Estimates for ideal, clean interfaces

Pm-3m NbRh3(100) on I4/mcm Ta2B(101)
functional: surrogate r²SCAN+rVV10
ideal work of separation: 5.2 J m⁻²

Pm-3m K3AuO(110) on Fd-3m La2Hf2O7(110)
functional: surrogate r²SCAN+rVV10
ideal work of separation: 0.93 J m⁻²